A fitted model's guesses for known or invented materials (not calculations).

Calculations on I on Te's site in Ca3Te2O9 (space group P63/mmc) with ML-DD-RSH-CAM (remark: further charges may be stable) yield an acceptor ionization energy (0/-) of 4.78 eV.

With ML-r2SCAN+rVV10, we obtain for amorphous Sb21Se71Te8 (remark: a learned potential made the glass) a density (d) of 4.95 g/cc.

Calculations on the tetragonal MoSi2(101)/cubic BaO(100) interface with ML-r2SCAN+rVV10 with HSE06 band edges (remark: this method failed a lab check) yield an Ec − EF at the interface of 1.12 eV.

With ML-r²SCAN, we obtain for the B impurity in W at T = 900 K a ΔG_seg (bulk → GB) of -3.38 eV.

Calculations on an amorphous SiO2/HfO2 stack with an oxide layer whose cations are 75% beryllium and 25% lanthanum with ML-r²SCAN (remark: a learned potential made the glass; this method failed a lab check; the HfO2 is largely crystalline) yield a ΔVT of -0.168 V.

Calculations on the (101) surface of Ni6Ba8N7 (space group C2/c, No. 15) with ML-r²SCAN yield a surface energy per unit area of 0.66 J/m2.

Calculations on P63/mmc Mg(10-10) on Pcca BiGaO3(010) with ML-r2SCAN+rVV10 (remark: this method failed a lab check) yield an ideal work of separation of 1.47 J/m2.

With ML-r²SCAN, we obtain for the (001) surface of Zr2AgGa3 (space group Cm) an E_vac − EF of 4.27 eV.

With ML-r²SCAN, we obtain for Zn2P2Se6 (space group R-3, No. 148) (remark: without LO-TO splitting) a highest optical phonon frequency at Γ of 477 1/cm.

With ML-r2SCAN+rVV10 with HSE06 band edges, we obtain for the tetragonal TiSb2(112)/monoclinic Al2Ge2O7(11-1) interface (remark: this method failed a lab check) an Ec − EF at the interface of 1.25 eV.

Calculations on the (01-12) surface of PuNi3-type Ni3Y with ML-RPBE yield an adsorption energy of atomic carbon at the GGA-RPBE level of 1.52 eV.

With ML-r2SCAN+rVV10, we obtain for amorphous 36HfO2–34GeO2–30WO3 (mol%) (remark: a learned potential made the glass) a formation energy of -2.52 eV per atom.

With ML-r2SCAN+rVV10, we obtain for NaCl-type NdS(100) on orthorhombic Pd7Se4(010) (remark: this method failed a lab check) an ideal work of separation of 2.29 J/m2.

Calculations on Nb14Co7B16Mo2Rh (space group Pbam, No. 55) with ML-r²SCAN yield a Drude plasma frequency of 2.06 eV.

With ML-r²SCAN, we obtain for the (001) surface of Fe5SiAs2 (space group I4/mcm, No. 140) an E_vac − EF of 4.41 eV.

Calculations on the junction between In0.125Ga0.875As0.3125P0.6875 and InxGa1−xP (x = 0.125) grown on GaAs(110) with ML-HSE06+SOC (remark: this method failed a lab check) yield a band offset VBM(first layer) − VBM(second layer) of 0.12 eV.